Machine-learning estimates, not calculations

- CsICl2 (10-11) [R-3m] covered by C (0001) [P6_3/mmc]: ML-r2SCAN+rVV10 (remark: this method failed a lab check: work of separation) ideal work of separation 0.25 J/m2
- Pt (111) [Fm-3m] covered by Cu3Au (111) [Pm-3m]: ML-r2SCAN+rVV10 ideal work of separation 3.51 J/m2
- CoAl(110) on BiOCl(001) (matlockite structure): ML-r2SCAN+rVV10 (remark: this method failed a lab check: a work of adhesion's change between two substrates) ideal work of separation 0.44 J/m2
- Pbam Ru5Si3(110) on I4/mmm Pt2Si(112): ML-r2SCAN+rVV10 ideal work of separation 4.14 J/m2
- AlSb (111)A [F-43m] covered by Cu (111) [Fm-3m]: ML-r2SCAN+rVV10 (remark: this method failed a lab check: work of separation) ideal work of separation 1.8 J/m2
- ThN (111) [Fm-3m] covered by PtSe2 (0001) [P-3m1]: ML-r2SCAN+rVV10 ideal work of separation 2.9 J/m2
- SrMg2As2 (10-11) [P-3m1] covered by Cu (111) [Fm-3m]: ML-r2SCAN+rVV10 (remark: this method failed a lab check: work of separation) ideal work of separation 1.22 J/m2
- TiRu (100) [Pm-3m] covered by Pt2Si (101) [I4/mmm]: ML-r2SCAN+rVV10 ideal work of separation 4.12 J/m2
- Re(0001) on PbO(001) (litharge structure): ML-r2SCAN+rVV10 (remark: this method failed a lab check: a work of adhesion's change between two substrates) ideal work of separation 0.86 J/m2
- MoO3 (100) [Pnma] covered by K2O (110) [Fm-3m]: ML-r2SCAN+rVV10 ideal work of separation 0.82 J/m2
- Ta3Al2C (100) [P4_132] covered by YB2 (10-11) [P6/mmm]: ML-r2SCAN+rVV10 ideal work of separation 3.94 J/m2
- Dy (0001) [P6_3/mmc] covered by Pt2Si (101) [I4/mmm]: ML-r2SCAN+rVV10 ideal work of separation 3.86 J/m2
- CsPbCl3 (100) [Pm-3m] covered by ZrTe2 (0001) [P-3m1]: ML-r2SCAN+rVV10 (remark: this method failed a lab check: work of separation) ideal work of separation 0.25 J/m2
- SiO2 (101) [I-42d] covered by TmAu (110) [Pm-3m]: ML-r2SCAN+rVV10 (remark: this method failed a lab check: work of separation) ideal work of separation 2.74 J/m2
- LiO (10-12) [P6_3/mmc] covered by Li3Sb (110) [Fm-3m]: ML-r2SCAN+rVV10 ideal work of separation 1.49 J/m2
- NbB2 (10-11) [P6/mmm] covered by YIr2 (110) [Fd-3m]: ML-r2SCAN+rVV10 ideal work of separation 3.82 J/m2
- ZnCl2 (010) [Pna2_1] covered by Nb3B2 (100) [P4/mbm]: ML-r2SCAN+rVV10 (remark: this method failed a lab check: work of separation) ideal work of separation 1.93 J/m2
- Pt (100) [Fm-3m] covered by Os (0001) [P6_3/mmc]: ML-r2SCAN+rVV10 ideal work of separation 5.21 J/m2
- RbTmS2 (10-14) [R-3m] covered by NbP (103) [I4_1md]: ML-r2SCAN+rVV10 (remark: this method failed a lab check: work of separation) ideal work of separation 0.72 J/m2
- K2Se (111) [Fm-3m] covered by BN (0001) [P6_3/mmc]: ML-r2SCAN+rVV10 ideal work of separation 0.24 J/m2
- CuI (111)B [F-43m] covered by Bi2Te3 (0001) [R-3m]: ML-r2SCAN+rVV10 ideal work of separation 0.26 J/m2
- ScAuSn (100) [F-43m] covered by ScPd3 (100) [Pm-3m]: ML-r2SCAN+rVV10 (remark: this method failed a lab check: work of separation) ideal work of separation 2.82 J/m2
- NaF (100) [Fm-3m] covered by La (100) [Fm-3m]: ML-r2SCAN+rVV10 (remark: this method failed a lab check: work of separation) ideal work of separation 0.47 J/m2
- Co2MnSi (110) [Fm-3m] covered by NbAs (103) [I4_1md]: ML-r2SCAN+rVV10 ideal work of separation 2.58 J/m2
- HfO2 (110) [Pca2_1] covered by B (11-20) [R-3m]: ML-r2SCAN+rVV10 ideal work of separation 2.47 J/m2
- P-4m2 CdZnTe2(100) [zincblende (110)] on R3m BaTiO3(11-20): ML-r2SCAN+rVV10 ideal work of separation 0.62 J/m2
- C (100) [Fd-3m] covered by BeTe (100) [F-43m]: ML-r2SCAN+rVV10 ideal work of separation 2.76 J/m2
- TaAs2 (20-1) [C2/m] covered by NbAu2 (10-11) [P6/mmm]: ML-r2SCAN+rVV10 ideal work of separation 2.48 J/m2
- Fe3Si (111) [Fm-3m] covered by Al (100) [Fm-3m]: ML-r2SCAN+rVV10 ideal work of separation 3.44 J/m2
- AgAlS2 (101) [I-42d] covered by NiSi (011) [Pnma]: ML-r2SCAN+rVV10 (remark: this method failed a lab check: work of separation) ideal work of separation 1.45 J/m2
- Ag2BaSnS4 (100) [I222] covered by PtSi (101) [Pnma]: ML-r2SCAN+rVV10 (remark: this method failed a lab check: work of separation) ideal work of separation 1.13 J/m2
- SiO2 (10-10) [P3_221] covered by Nb5B6 (010) [Cmmm]: ML-r2SCAN+rVV10 (remark: this method failed a lab check: work of separation) ideal work of separation 3.54 J/m2